Formula & Space group & Case & Method & Remark & Result \\
\hline
non-crystalline Te$_{24.9}$Si$_{6.7}$Al$_2$O$_{66.3}$ & - & - & ML-r²SCAN with HSE06's shift & a learned potential made the glass; this method failed a lab check & predicted optical band gap (Tauc) 3.69 eV \\
Nd$_2$Se$_5$Zr & Pnma & neutral selenium monovacancy, Se-rich limit & ML-r²SCAN & - & E$_f$ 3.17 eV \\
Ca$_2$MgS$_4$Y & P2/m & single Mg ↔ Ca site swap, charge: 0 & ML-r²SCAN & - & close anti-site pair energy -0.27 eV \\
I$_2$LiN$_3$P$_2$ & P$\bar{1}$ & - & ML-HSE06 & - & predicted energy gap 3.84 eV \\
palladium (111)/scandium nitride (001) interface & - & - & ML-r²SCAN+rVV10 with HSE06 band edges & - & E$_c$ − E$_F$ at the interface 0.20 eV \\
O$_5$Ta$_2$ & C2/c & - & ML-r²SCAN & - & m$_h$* 3.16 m_0 \\
Sr7Cu8SnSe16 & C2 & - & ML-r²SCAN+U & - & E$_{form}$ -1.15 eV atom⁻¹ \\
Cl$_{12}$HfMo$_6$Se$_{14}$ & R$\bar{3}$m & - & ML-r²SCAN+D4 & - & E$_{form}$ -1.00 eV atom⁻¹ \\
Ba3InRhO6 & R-3c & - & ML-HSE06 & - & predicted energy gap 3.25 eV \\
C$_{14}$H$_{14}$N$_4$ & P$\bar{1}$ & temperature: 300 & ML-r²SCAN & - & average LTC at room temperature excluding isotope scattering, from r2SCAN Boltzmann transport calculations 1.92 W/mK \\
SrYScF8 & Pc & - & ML-r²SCAN & - & E$_{form}$ -3.92 eV atom⁻¹ \\
HfI$_6$Na$_2$ & R$\bar{3}$ & - & ML-r²SCAN+rVV10 & - & electron effective mass 2.19 m_0 \\
Cu$_2$I$_2$P$_8$Se$_3$ & Pbcm & - & ML-r²SCAN+rVV10 & - & electron effective mass 1.07 m_0 \\
Ti2AlVP2O13 & P2/m & - & ML-r²SCAN & - & E$_{form}$ -2.81 eV atom⁻¹ \\
P-421c Pd4Se(100) on P-3m1 Ba3MgNb2O9(10-12), fit 2 & - & - & ML-r²SCAN+rVV10 with HSE06 band edges & this method failed a lab check & E$_c$ − E$_F$ at the interface 1.14 eV \\
SbSc$_5$Se$_4$ & R$\bar{3}$m & - & ML-r²SCAN & - & E$_{form}$ -1.64 eV atom⁻¹ \\
BiScO3/Sr0.5Pb0.5HfO3 on SrZr0.25Sn0.75O3(001) & - & - & an ML model of a dielectric-dependent hybrid + SOC & this method failed a lab check & valence band offset (first layer relative to the second layer) -0.09 eV \\
cubic double perovskite MgMoO$_6$Sr$_2$ & - & neutral strontium monovacancy, Sr-rich limit & ML-r²SCAN & - & E$_f$ 9.52 eV \\
MoN$_2$Ni & P6$_3$/mmc & - & ML-r²SCAN & - & B$_0$ 297 GPa \\
CaS$_2$ & Pa$\bar{3}$ & - & ML-r²SCAN+rVV10 & - & shear modulus 15.2 GPa \\
AgGaGeS$_4$ & I$\bar{4}$ & gallium monovacancy, growth conditions most conducive to defect formation & ML-r²SCAN with HSE06 band edges & further charges may be stable & defect formation energy E^f for a mid-gap Fermi level 1.94 eV \\
ML lead iodide/lead (111) interface & - & - & ML-r²SCAN+rVV10 with HSE06 band edges & this method failed a lab check & E$_c$ − E$_F$ at the interface -0.30 eV \\
C22H16F6N4O8S2U & P-1 & - & ML-HSE06 & - & predicted energy gap 3.38 eV \\
Sr2Y2ZnTe2Se4 & Pnma & - & ML-r²SCAN & - & high-frequency dielectric constant ε$_∞$ (r2SCAN) 6.54 \\